Estimates only: a machine-learned model predicted what each named method would give, and no value below is a calculation or measurement. Some random noise has been added.

Here the bulk-to-interface segregation energy for In on a host lattice site located at the Ge(100)/ZrSi boundary (remark: an idealized interface) is given by ML-predicted r2SCAN as -0.95 eV.
Q: What is the ML-predicted r2SCAN best-site segregation energy for interstitial Ru where Ag meets SiGe(100) (remark: an idealized interface)? A: about -0.7 eV.
The ML-predicted r2SCAN number for the interface segregation energy (referenced to the dopant inside the semiconductor, negative if the best interface site attracts it) of interstitial C sitting between the Ba (bcc) film and the Si(100) surface (remark: an idealized interface) is -3.01 eV.
For reference, the ML-predicted r2SCAN interfacial dopant segregation energy for a substitutional Te atom placed at the a-Hf₀.₆Mg₀.₄O₁.₆-on-Si(100) interface (remark: an idealized interface; a learned potential made the glass) is -0.4 eV.
For As occupying one Si site at the interface of Si(110) with an overlayer of Hf₂Au (remark: an idealized interface), the dopant segregation energy at the ML-predicted r2SCAN level of theory is about -1.2 eV.
Checked the ML-predicted r2SCAN segregation energy (final minus initial energy as the dopant leaves the semiconductor interior for the best interface site) for one Ni atom in an interstitial position in the interfacial region of Zr₃Si₂/Ge(110) (remark: an idealized interface) and got -1.81 eV.
What does ML-predicted r2SCAN give for the bulk-to-interface transfer energy (dopant energy at the best interface site minus that in the semiconductor) of a single Bi atom replacing Ge placed at the Nb₅Si₃-on-Ge(100) interface (remark: an idealized interface)? about -1.3 eV.
Next is B occupying one Si site at the buried interface of a-Sc₀.₆La₀.₄O₁.₅-covered Si(100) (remark: an idealized interface; a learned potential made the glass), where ML-predicted r2SCAN puts the interfacial dopant segregation energy at -0.52 eV.
